ML estimates (not calculations).

ML-r²SCAN run on amorphous indium tin magnesium gallium oxide (Sn/(In+Sn+Mg+Ga) = 0.15, Mg/(In+Sn+Mg+Ga) = 0.1, Ga/(In+Sn+Mg+Ga) = 0.05) (remark: a learned potential made the glass) finished: static relative permittivity = 15.3